Values estimated by a neural network (not simulated directly)

Calculations on TiPt2Al5 in P42mc with ML-r2SCAN yield a stiffness coefficient c13 of 105 GPa.
Calculations on (Mo6H4O2)(Mo6Ta2F4) in P-1 with ML-r2SCAN+rVV10 yield a stiffness coefficient c13 of 97 GPa.
With ML-r2SCAN, we obtain for YGaAu4 in P4/mmm a stiffness coefficient c13 of 99 GPa.
With ML-r2SCAN, we obtain for Ni3GaSi5 in Imm2 a stiffness coefficient c13 of 115 GPa.
With ML-r2SCAN, we obtain for Zr2TiIr2 in Immm a stiffness coefficient c13 of 139 GPa.
Calculations on BaMg5In4Au7 in P-1 with ML-r2SCAN yield a stiffness coefficient c13 of 48 GPa.
With ML-r2SCAN, we obtain for Sc3NiAl3Ir2 in P-62m a stiffness coefficient c13 of 129 GPa.
With ML-r2SCAN, we obtain for YPt2Al2 in P4/nmm a stiffness coefficient c13 of 128 GPa.
With ML-r2SCAN, we obtain for La9Ge2RuPtRh4 in Amm2 a stiffness coefficient c13 of 58 GPa.
Calculations on SrCaLaMg9 in R-3m with ML-r2SCAN yield a stiffness coefficient c13 of 16 GPa.
With ML-r2SCAN, we obtain for Ti6PbSe2 in P-62m a stiffness coefficient c13 of 92 GPa.
With ML-r2SCAN, we obtain for Bi2MoO6 in I41/acd a stiffness coefficient c13 of 66 GPa.
Calculations on Ti8Zn4Cu2NiSn2 in R3m with ML-r2SCAN yield a stiffness coefficient c13 of 64 GPa.
With ML-r2SCAN, we obtain for Mg14AlBi in P-6m2 a stiffness coefficient c13 of 28 GPa.
With ML-r2SCAN, we obtain for Ho3LiGeO7 in P-1 a stiffness coefficient c13 of 77 GPa.
With ML-r2SCAN, we obtain for AgCd2CoO4 in I-42m a stiffness coefficient c13 of 102 GPa.
With ML-r2SCAN, we obtain for Li5ScF8 in C2 a stiffness coefficient c13 of 33 GPa.
With ML-r2SCAN, we obtain for Y2Ni3RuRh4 in P-4m2 a stiffness coefficient c13 of 136 GPa.
Calculations on SrAuGe3 in I4mm with ML-r2SCAN yield a stiffness coefficient c13 of 51 GPa.
Calculations on WAlGe in C2/c with ML-r2SCAN yield a stiffness coefficient c13 of 88 GPa.
With ML-r2SCAN+U, we obtain for SrAcCrWO6 in Pc a stiffness coefficient c13 of 130 GPa.
Calculations on YRuPdAl2 in I-4m2 with ML-r2SCAN yield a stiffness coefficient c13 of 94 GPa.
With ML-r2SCAN, we obtain for Zr2Mg3Ge2 in C2/m a stiffness coefficient c13 of 44 GPa.
With ML-r2SCAN+rVV10, we obtain for Mg5S4Se in P3m1 a stiffness coefficient c13 of 39 GPa.
Calculations on Ti3Nb8In in R3m with ML-r2SCAN yield a stiffness coefficient c13 of 115 GPa.
With ML-r2SCAN, we obtain for CuZnCr in P-6m2 a stiffness coefficient c13 of 53 GPa.
Calculations on CaPd4As2 in P42/mnm with ML-r2SCAN yield a stiffness coefficient c13 of 108 GPa.
With ML-r2SCAN+U, we obtain for Bi2NiScO6 in R3 a stiffness coefficient c13 of 84 GPa.
Calculations on LaAu3Ge in I4mm with ML-r2SCAN yield a stiffness coefficient c13 of 94 GPa.
With ML-r2SCAN+rVV10, we obtain for Sc2CrC in P4/mmm a stiffness coefficient c13 of 41 GPa.
With ML-r2SCAN, we obtain for Ir4In3 in R-3 a stiffness coefficient c13 of 141 GPa.
Calculations on Ba6Pd5 in Immm with ML-r2SCAN yield a stiffness coefficient c13 of 22 GPa.